| Crystal | Space group | Case | Theory | Remark | Result |
|---|---|---|---|---|---|
| Lu₂MoO₆ | P2/c, No. 13 | substitutional yttrium impurity at the molybdenum site | an ML model of the study of a defect (r2SCAN, against HSE06's band edges, with one trapped carrier's self-interaction removed) | further charges may be stable | defect's formation energy in mid-gap, under the growth that favours it 3.5 eV |
| ZnSiO₃ (zinc metasilicate) | Pm3̄m, No. 221 | substitutional cobalt impurity at the zinc site, at the chemical potential limit most favorable to the defect | ML-r2SCAN with HSE06 band edges | further charges may be stable | formation energy with Fermi level in mid gap 0.1 eV |
| Zr₃TiO₈ | I4̄2m, No. 121 | substitutional gadolinium impurity at the zirconium site, at the chemical potential limit most favorable to the defect | ML-r2SCAN with HSE06 band edges | further charges may be stable | formation energy with Fermi level in mid gap -0.2 eV |
| BaAl₂Ge₂O₈ | C2/c, No. 15 | substitutional indium impurity at the germanium site, at the chemical potential limit most favorable to the defect | ML-r2SCAN with HSE06 band edges | further charges may be stable | formation energy with Fermi level in mid gap 1.9 eV |
| In₄GeS₄ | Pa3̄, No. 205 | rhodium interstitial defect | an ML model of the study of a defect (r2SCAN, against HSE06's band edges) | further charges may be stable | defect's formation energy in mid-gap, under the growth that favours it 2.4 eV |
| Ba₂Nb₂O₇ | Cmc2₁, No. 36 | substitutional nitrogen impurity at the oxygen site, at the chemical potential limit most favorable to the defect | ML-r2SCAN with HSE06 band edges | further charges may be stable | formation energy with Fermi level in mid gap 2.3 eV |
| YVS₂ | P2₁/c, No. 14 | hydrogen interstitial defect, at the chemical potential limit most favorable to the defect | ML-r2SCAN with HSE06 band edges | further charges may be stable | formation energy with Fermi level in mid gap 1.2 eV |
| ZnAlPSe | R3m, No. 160 | substitutional nitrogen impurity at the selenium site, at the chemical potential limit most favorable to the defect | ML-r2SCAN+rVV10 with HSE06 band edges | further charges may be stable | formation energy with Fermi level in mid gap 2.1 eV |